Crystal; Functional; Remark; Energy of formation per atom [eV per atom]
amorphous 66.7Al₂O₃–23.3TiO₂–10SiO₂ (mol%); ML-DFT (r2SCAN); a learned potential made the glass; -3.1
amorphous As23Sb7Se37S33; ML-r2SCAN+D3; a learned potential made the glass; 0.0
a-As₁₉Ge₂₁Si₉S₄₄Se₇; ML-r2SCAN+D3; a learned potential made the glass; -0.2
a-Si₀.₈Mg₀.₂O₁.₄₄₇N₀.₂₃₆; ML-DFT (r2SCAN); a learned potential made the glass; -2.6